A fitted model's guesses for real and hypothetical materials (not calculations)

At the ML-RPBE level, the (11-22) facet of GaAs in P6_3/mmc, No. 194 shows a RPBE adsorption energy of OH of -0.2 eV.
At the ML-r2SCAN level, the (151) facet of SbRh6Ba5 in Cmmm, No. 65 shows an energy of hydrogen adsorption with the regularized-restored SCAN (r²SCAN) functional of -0.9 eV.
According to an ML model of the study of adsorption in HSE06+D4 (starting from r²SCAN's structures), the (10-11) facet of ZrS in P-6m2, No. 187 has a HSE06-D4 adsorption energy of CO of -2.9 eV.
According to ML-r2SCAN, the (0001) facet of HfNpNi6 in P6_3/mmc, No. 194 has a DFT-r2SCAN CO adsorption energy of -1.9 eV.
According to ML-RPBE, the (011) facet of PtGe in Pnma, No. 62 has a RPBE adsorption energy of CO of -0.3 eV.
According to an ML model of the study of adsorption in HSE06 (starting from r²SCAN's structures), the (01-13) facet of HgGa2Si6Se2 in P-3m1, No. 164 has a CO adsorption energy (HSE06) of -0.7 eV.
At the ML-RPBE level, the (100) facet of Hf2MnCuO6 in P4/mmm, No. 123 shows a DFT-RPBE adsorption energy E_ads of H of -0.7 eV.
According to ML-RPBE, the (0001) facet of Pd6Cu7 in P6_3/mmc, No. 194 has a DFT-RPBE adsorption energy E_ads of O of 1.3 eV.
According to ML-RPBE, the (331) facet of La5Lu2NbAl2Au in F-43m, No. 216 has a DFT-RPBE adsorption energy E_ads of H of -0.8 eV.
At the ML model of the study of adsorption in HSE06+D4 (starting from r²SCAN's structures) level, the (001) facet of Cu5Ni3Te in P4/nmm, No. 129 shows an O adsorption energy (HSE06+D4) of 2.7 eV.
According to an ML model of the study of adsorption in HSE06+D4 (starting from r²SCAN+rVV10's structures), the (001) facet of Ce4MgN5 in I4/mmm, No. 139 has a HSE06-D4 adsorption energy of CO of -1.4 eV.
According to ML-RPBE, the (110) facet of Cu3CrS4 in P-43m, No. 215 has a RPBE adsorption energy of OH of 0.1 eV.
According to ML-r2SCAN, the (10-12) facet of WGe in P-6m2, No. 187 has a DFT-r2SCAN NH3 adsorption energy of -1.2 eV.
According to ML-RPBE, the (10-10) facet of Nb3W2Ga3C in P6_3/mcm, No. 193 has a DFT-RPBE adsorption energy E_ads of H of -0.7 eV.
According to ML-BEEF-vdW, on RPBE's structures, the (110) surface of TaV4Tc3 in Im-3m has a BEEF-vdW adsorption energy of OH of -1.6 eV.
At the ML-RPBE level, the (20-21) facet of LaPd6Ga4 in P-6m2, No. 187 shows a RPBE adsorption energy of CO of -1.1 eV.
At the ML-RPBE level, the (010) facet of Ta4Hg2Ir3Pt5N in Cm, No. 8 shows a DFT-RPBE adsorption energy E_ads of H of -0.5 eV.
According to ML-RPBE, the (2-1-12) surface of Zr2InFe5Ni in P-31m has a DFT-RPBE adsorption energy E_ads of H of -0.7 eV.
According to an ML model of the study of adsorption in HSE06+D4 (starting from r²SCAN's structures), the (211) facet of Ti3PtAl2N in Fd-3m, No. 227 has a F adsorption energy (HSE06+D4) of -2.9 eV.
At the ML model of the study of adsorption in HSE06 (starting from r²SCAN's structures) level, the (10-10) facet of YAg2Al3 in P6/mmm, No. 191 shows a COOH adsorption energy (HSE06) of -1.9 eV.
At the ML-r2SCAN level, the (210) facet of CaPtZr in Pnma, No. 62 shows an energy of oxygen adsorption with the regularized-restored SCAN (r²SCAN) functional of -3.0 eV.
At the ML-RPBE level, the (11-21) facet of AsSe2 in P-6m2, No. 187 shows a DFT-RPBE adsorption energy E_ads of H of 0.2 eV.
At the ML-RPBE level, the (101) surface of YPtBi2 in P4/nmm shows a DFT-RPBE adsorption energy E_ads of N of 0.3 eV.
According to an ML model of the study of adsorption in HSE06+D4 (starting from r²SCAN+rVV10's structures), the (01-12) facet of MgTi7Ge4N4 in R3m, No. 160 has a HSE06-D4 adsorption energy of CO of -1.4 eV.